The following values are all machine-learning estimates of the named functional's results, rather than calculations or measurements. Some random noise has been added.

Q: What is the estimated r²SCAN solute segregation energy (energy with the dopant at its preferred interface site less that with it in the semiconductor) for interstitial Ag at the Zr3Ga2/Si(001) interface (remark: an idealized interface)? A: -0.8 eV.
The estimated r2SCAN+rVV10 result for the relaxed adhesion energy (work per area to split the interface, minimized over which surface keeps the impurity) of an overlayer of Os(0001) on Ni2Si(210) with 6.4e14 O atoms per square centimetre at the buried interface (remark: this method has passed no lab check, and failed one on pairs that react) is 2.6 J/m^2.
This section concerns the Ti_i defect at the interface of Si(001) with an overlayer of a-Al0.6Ti0.4O1.7 (remark: an idealized interface; a learned potential made the glass), whose segregation energy per dopant atom in estimated r²SCAN is about -1.1 eV.
Our estimated HSE estimate of the binding energy (positive if they attract) (between neutral defects) for the (Au_i–Ta_In) defect complex in zinc-blende InP (F-43m) is 1.1 eV.
